Surrogate-model predictions

At the ML-estimated r²SCAN+rVV10 level, WN(10$\bar{1}$0) (P$\bar{6}$m2) deposited on Mg$_{2}$GeO$_{4}$(110) (Fd$\bar{3}$m) (remark: this method failed a lab check: work of separation) shows a work of separation per unit area of 1.19 J/m2.